Estimates for ideal, clean interfaces

1. Ti2O (10-10) (P-3m1) on TaNi3 (010) (Pmmn): estimated r2SCAN+rVV10 interfacial work of separation 5.3 J m-2
2. HfMo2 (100) (Fd-3m) on CuAu3 (100) (Pm-3m): estimated r2SCAN+rVV10 interfacial work of separation 4.2 J m-2
3. I41/amd YSi2(001) on Pm-3m SmRh(110): estimated r2SCAN+rVV10 interfacial work of separation 2.9 J m-2
4. WC (11-20) (P-6m2) on AlSb (110) (F-43m): estimated r2SCAN+rVV10 (remark: this method failed a lab check: work of separation) interfacial work of separation 2.1 J m-2
5. MnPd (110) (P4/mmm) on TiSi2 (001) (Fddd): estimated r2SCAN+rVV10 interfacial work of separation 3.3 J m-2
6. Co2FeAl (110) (Fm-3m) on TmAu (110) (Pm-3m): estimated r2SCAN+rVV10 interfacial work of separation 3.1 J m-2
7. Rh2P (100) (Fm-3m) on CuSbS2 (001) (Pnma): estimated r2SCAN+rVV10 (remark: this method failed a lab check: work of separation) interfacial work of separation 3 J m-2
8. LaSb (100) (Fm-3m) on HfS2 (0001) (P-3m1): estimated r2SCAN+rVV10 (remark: this method failed a lab check: work of separation) interfacial work of separation 0.5 J m-2
9. NbO (100) (Pm-3m) on PbS (111) (Fm-3m): estimated r2SCAN+rVV10 (remark: this method failed a lab check: work of separation) interfacial work of separation 1.5 J m-2
10. Mo3Si (110) (Pm-3n) on IrSb3 (110) (Im-3): estimated r2SCAN+rVV10 (remark: this method failed a lab check: work of separation) interfacial work of separation 3.3 J m-2
11. CaNb2O4 (010) (Pbcm) on Ag2SeO4 (001) (Fddd): estimated r2SCAN+rVV10 interfacial work of separation 1.4 J m-2
12. Nb3Pt (100) (Pm-3n) on Hf2Ge (101) (I4/mcm): estimated r2SCAN+rVV10 interfacial work of separation 4.1 J m-2
13. W (100) (Im-3m) on BaAgSb (10-12) (P63/mmc): estimated r2SCAN+rVV10 (remark: this method failed a lab check: work of separation) interfacial work of separation 2.1 J m-2
14. TiAl (101) on a B-terminated AlB2 (0001) substrate: estimated r2SCAN+rVV10 (remark: this method has passed no lab check, and failed one on pairs that react) interfacial work of separation 4.3 J m-2
15. Co (10-10) (P63/mmc) on Ni3Si (100) (Pm-3m): estimated r2SCAN+rVV10 interfacial work of separation 4.6 J m-2
16. Rh (001) on a W2C (101) substrate: estimated r2SCAN+rVV10 (remark: this method has passed no lab check, and failed one on pairs that react) interfacial work of separation 5.1 J m-2
17. Pnnm Zr2Se(100) on P6/mmm ScB2(11-20): estimated r2SCAN+rVV10 interfacial work of separation 2.4 J m-2
18. P42/mnm IrO2(101) on P4/nmm LaSF(001): estimated r2SCAN+rVV10 (remark: this method failed a lab check: work of separation) interfacial work of separation 1.3 J m-2
19. P6/mmm TaB2(10-11) on R-3m CaCN2(01-12): estimated r2SCAN+rVV10 (remark: this method failed a lab check: work of separation) interfacial work of separation 0.7 J m-2
20. V3B4 (112) (Immm) on PtSi (100) (Pnma): estimated r2SCAN+rVV10 interfacial work of separation 3.1 J m-2
21. F-43m VFeSb(110) on Fm-3m CaO(100): estimated r2SCAN+rVV10 interfacial work of separation 0.8 J m-2
22. YBO3 (100) (Cmcm) on BPO4 (100) (I-4): estimated r2SCAN+rVV10 interfacial work of separation 0.8 J m-2
23. Au (100) (Fm-3m) on Pb (100) (Fm-3m): estimated r2SCAN+rVV10 interfacial work of separation 1.8 J m-2
24. InVO4 (010) (Cmcm) on HfSiO4 (100) (I41/amd): estimated r2SCAN+rVV10 interfacial work of separation 2.3 J m-2
25. CoAl (110) on a CaO (001) substrate: estimated r2SCAN+rVV10 (remark: this method failed a lab check: a work of adhesion's change between two substrates) interfacial work of separation 0.9 J m-2
26. LaPb3 (100) (Pm-3m) on Zr3GeO8 (001) (I-42m): estimated r2SCAN+rVV10 (remark: this method failed a lab check: work of separation) interfacial work of separation 1.8 J m-2
27. Ta5Si3 (101) (I4/mcm) on MoS2 (0001) (P63/mmc): estimated r2SCAN+rVV10 (remark: this method failed a lab check: work of separation) interfacial work of separation 1.3 J m-2
28. WP2 (021) (Cmc21) on TiSi (210) (Pnma): estimated r2SCAN+rVV10 interfacial work of separation 2 J m-2
29. W (110) (Im-3m) on Si2CN4 (100) (Aea2): estimated r2SCAN+rVV10 (remark: this method failed a lab check: work of separation) interfacial work of separation 2.3 J m-2
30. Sn (100) on an Al-terminated Nb2AlC (0001) substrate: estimated r2SCAN+rVV10 (remark: this method has passed no lab check, and failed one on pairs that react) interfacial work of separation 1.8 J m-2
31. Fd-3m LaMg2(100) on Pnma TiSi(001): estimated r2SCAN+rVV10 interfacial work of separation 2.3 J m-2
32. Cr3C2 (001) (Pnma) on Ag2O3 (010) (Fdd2): estimated r2SCAN+rVV10 (remark: this method failed a lab check: work of separation) interfacial work of separation 7.6 J m-2